{"compound": "VIrGe", "space_group": "Pnma", "method": "ML-r²SCAN", "Debye temperature [K]": 370}
{"compound": "RaZn2F6", "space_group": "I4/mmm", "method": "ML-r²SCAN shifted to the HSE06 gap", "maximum theoretical PV efficiency for a 0.5-micrometer-thick absorber (direct absorption only) [%]": 0.0}
{"compound": "Ag2PoCl6", "space_group": "I4/m", "method": "ML-r²SCAN+rVV10", "effective mass of holes in the c direction [m₀]": 3.9}
{"compound": "La3Ni2Ag3", "space_group": "Immm", "method": "ML-r²SCAN", "interband part of Im ε(ω) at a photon energy of 1 eV": 31.6}
{"compound": "Hg2Ni3AlIn4", "space_group": "P-4m2", "method": "ML-r²SCAN", "bandgap calculated with spin–orbit coupling (SOC) [eV]": 0.00}
{"compound": "MnNi2Ru5Pt6", "space_group": "Cmmm", "method": "ML-r²SCAN", "interband part of Im ε(ω) at a photon energy of 0.75 eV": 125}
{"compound": "Rb2WBr5Cl", "space_group": "I4mm", "method": "ML-r²SCAN+rVV10", "in-plane (ab) hole effective mass [m₀]": 2.38}
{"compound": "TaB(111)–TiAl(101) interface", "method": "ML-r²SCAN+rVV10", "remark": "this method failed a lab check", "contact angle [degrees]": 6}
{"compound": "TlScTeS", "space_group": "R3m", "method": "ML-r²SCAN+rVV10 shifted to the HSE06 gap", "Δn(589 nm)": 0.234}
{"compound": "Mg4SiI4", "space_group": "C2/m", "method": "ML-r²SCAN+rVV10 shifted to the HSE06 gap", "589 nm refractive index": 2.57}
{"compound": "TiSi2(010) [Fddd] on a cubic CuCl(110) substrate", "method": "ML-r²SCAN+rVV10 with HSE06 band edges", "remark": "this method failed a lab check", "φBp [eV]": 1.17}
{"compound": "Ac2ZnO4", "space_group": "Cmce", "method": "ML-r²SCAN", "refractive index anisotropy (Δn)": 0.065}
{"compound": "TiCoIrAg", "space_group": "Pmmm", "method": "ML-r²SCAN", "density of states at the Fermi energy [per eV per atom]": 0.380}
{"compound": "LaPd2Ir", "space_group": "R-3m", "method": "ML-r²SCAN", "reflectance dip wavelength [nm]": 511}
{"compound": "Pd2AgZn6", "space_group": "P6/mmm", "method": "ML-r²SCAN", "lowest plasmon energy [eV]": 12.2}
{"compound": "TiPd6Si4", "space_group": "P-6m2", "method": "ML-r²SCAN", "small-sphere absorption in water over the 400–700 nm range [μm²/μm³]": 14.6}
{"compound": "Au(NO3)2", "space_group": "P21/c", "method": "ML-r²SCAN+rVV10", "phonon free energy at 50 K [meV per atom]": 102.5}
{"compound": "Al2Fe4O9", "space_group": "Pbam", "system": "at 300 kelvin", "method": "ML-r²SCAN+U", "coherence contribution to lattice thermal conductivity in percent": 6.5}
{"compound": "SrPb2S3", "space_group": "Immm", "method": "ML-r²SCAN+rVV10", "SOC-corrected formation energy [eV per atom]": -1.19}
{"compound": "PtSi3As2", "space_group": "P1", "system": "substitutional fluorine impurity at the arsenic site (F_As), at the defect's most favorable μ limit", "method": "ML-r²SCAN with HSE06 band edges", "remark": "further charges may be stable", "charge-state -1 formation energy (EF at the VB maximum) [eV]": 2.94}
{"compound": "La4MgCr3I12", "space_group": "P-1", "method": "ML-r²SCAN+U", "phonon free energy at 600 K [meV per atom]": -255}
{"compound": "Rb3LiW2O8", "space_group": "P-3m1", "method": "ML-HSE", "estimated min. direct gap (incl. SOC) [eV]": 6.61}
{"compound": "AlCoIn5", "space_group": "P4/mmm", "method": "ML-r²SCAN", "solar absorptance αs (opaque) [%]": 27.0}
{"compound": "GaNi4Te5IO6", "space_group": "Cm", "method": "ML-r²SCAN+U", "absolute DOS spin polarization at EF [%]": 3.2}